ML estimates for known or invented materials (not simulated directly)

Nb3O7F (Cmmm, No. 65) was studied in ML-HSE06, where its birefringence magnitude equals 0.41.
TmTa7O19 (I41, No. 80) was studied in ML-r2SCAN, where its phonon contribution to the Helmholtz free energy (T = 298 K) equals 42 meV/atom.
Within ML-r2SCAN, NCu2Si6 (Immm, No. 71) is found to have a magnetic moment per atom of 0.00 μ_B/atom.
Within ML-r2SCAN, Rb6Na4Y3HoF22 (P2/c, No. 13) is found to have a Debye characteristic temperature from the first moment of the phonon spectrum of 392 K.
LaPd2SiAs (I4mm) was studied in ML-r2SCAN, where its C13 equals 97 GPa.
Fm-3m InTe(110) on I4/mcm Ba3SiO5(112) was studied in ML-r2SCAN+rVV10, where its minimum distance across the interface d_min equals 2.1 Å.
Within ML-r2SCAN, Mn2TaGa (Fm-3m, No. 225) is found to have an interband ε2 averaged over 800–2500 nm of 28.
Sr3Li2Ca2B6O15 (R-3c, No. 167) was studied in ML-r2SCAN, where its average energy of the polar longitudinal-optic modes equals 55 meV.
AlRuGe (P-62m, No. 189) was studied in ML-r2SCAN, where its density of electronic states at εF equals 0.25 per eV per atom.
Within ML-r2SCAN, Pt2NbIn (Fm-3m) is found to have a modulus of elasticity in tension of 61 GPa.
Within ML-r2SCAN+U shifted to the HSE06 gap, Y2Co(CrO4)2(TeO3)2 (P-1) is found to have a long-wavelength refractive-index anisotropy of 0.14.
Within ML-r2SCAN+rVV10, I4/mcm Hf2Ge(101) on R-3m MoB2(10-11) is found to have a Φ(Hf2Ge) − Φ(MoB2) of -1.2 eV.